| Crystal | Symmetry | System | Theory | Remark | Result |
|---|---|---|---|---|---|
| Sb | R-3m | dilute As solute | ML-r²SCAN+rVV10 | - | heat of solution from its element 0.11 eV |
| rhombohedral potassium lanthanum telluride KLaTe<sub>2</sub> | R-3m | substitutional Br on the Te site, growth conditions most conducive to defect formation | ML-r²SCAN+rVV10 with HSE06 band edges | further charges may be stable | formation energy with Fermi level in mid gap -0.34 eV |
| monoclinic CaAg<sub>7</sub>GeI<sub>11</sub> | C2/m | - | ML-HSE | - | predicted band gap 2.57 eV |
| tetragonal BaSbF<sub>6</sub> | P-42m | - | ML-r²SCAN | - | electron effective mass 3.1 m_e |
| monoclinic Cu<sub>2</sub>TiTeSeS | C2/m | - | ML-r²SCAN | - | electron effective mass 1.38 m_e |
| monoclinic C<sub>4</sub>H<sub>2</sub>KN<sub>3</sub>O (010) surface | P2<sub>1</sub>/c | - | ML-r²SCAN+rVV10 | - | ionization potential 5.85 eV |
| orthorhombic yttrium titanium niobium oxide YTiNbO<sub>6</sub> | Pna2<sub>1</sub> | - | ML-HSE | - | static dielectric constant 38.9 |
| orthorhombic Y<sub>4</sub>Sb<sub>3</sub>Se | Cmmm | - | ML-r²SCAN | - | plasma frequency 3.55 eV |
| PbTi<sub>x</sub>Ge<sub>1−x</sub>O<sub>3</sub> (x = 0.25)/La<sub>x</sub>Bi<sub>1−x</sub>ScO<sub>3</sub> (x = 0.5) heterostructure grown on Ba<sub>0.5</sub>Pb<sub>0.5</sub>TiO<sub>3</sub>(001) | - | - | an ML model of a dielectric-dependent hybrid with spin–orbit coupling | this method failed a lab check | hole barrier from the first layer into the second -0.03 eV |
| In<sub>x</sub>Ga<sub>1−x</sub>As (x = 0.4375)/In<sub>0.8125</sub>Al<sub>0.1875</sub>As<sub>0.875</sub>Sb<sub>0.125</sub> heterostructure grown on InAs(001) | - | - | ML-HSE06 with spin–orbit coupling | this method failed a lab check | electron barrier from the first layer into the second 0.16 eV |
| R-3m B (11-20) deposited on Fm-3m MgO (100) | - | - | ML-r²SCAN+rVV10 | this method failed a lab check | work of separation 1.59 J/m² |
| MnSi/InP (110) Schottky contact | - | - | ML-r²SCAN | - | interface energy 2.03 J/m² |
| rhombohedral Ni<sub>2</sub>GaGeO<sub>6</sub> | R3 | - | ML-r²SCAN+U | - | plasma frequency 1.32 eV |
| orthorhombic Lu<sub>2</sub>TeS<sub>2</sub> | Immm | - | ML-r²SCAN+rVV10 | - | predicted band gap 1.95 eV |
| InSe monolayer/RuAl (110) | - | - | ML-r²SCAN+rVV10 | - | unrelaxed work of separation 2.50 J/m² |
| amorphous In-Ga-Sn-O (cation ratio In:Ga:Sn = 53:40:7) | - | - | ML-r²SCAN+rVV10 | a learned potential made the glass | formation energy -1.86 eV/atom |
| meyerhofferite (CaB<sub>3</sub>O<sub>3</sub>(OH)<sub>5</sub>·H<sub>2</sub>O) | - | (001) surface | ML-r²SCAN+rVV10 | - | surface energy 0.41 J/m2 |
| orthorhombic GePbO<sub>4</sub> (100) surface | Cmmm | from the bulk band edges | ML-r²SCAN+U | - | ionization potential 7.95 eV |
| Hg4InGa7O16 | Pmc21 | - | ML-r²SCAN+rVV10 | - | electron effective mass 0.225 m_e |
| rhombohedral SbAl(NiO<sub>3</sub>)<sub>2</sub> | R-3 | temperature: 300 | ML-r²SCAN | - | mean lattice thermal conductivity with one isotope of each element at 300 K by the Boltzmann equation in r2SCAN 18.0 W/(m K) |
| cubic Ca<sub>2</sub>PdAg intermetallic | Fm-3m | (331) surface | ML-r²SCAN | - | work function 2.87 eV |
| monoclinic gallium aluminum phosphide GaAl<sub>2</sub>P<sub>3</sub> | Cc | substitutional Ag on the Ga site | an ML model of the study of a defect (r²SCAN, against HSE06's band edges, with one trapped carrier's self-interaction removed) | further charges may be stable | defect's formation energy in mid-gap, under the growth that favours it 1.85 eV |
| Ba3Sr2Si2N6 | C2/m | (001) surface | ML-r²SCAN | - | ionization potential 1.49 eV |
| a-Al<sub>0.8</sub>Zr<sub>0.2</sub>O<sub>1.6</sub>/MoS<sub>2</sub> monolayer interface | - | - | ML-r²SCAN with hybrid band edges | a learned potential made the glass; this method failed a lab check | electron barrier 2.30 eV |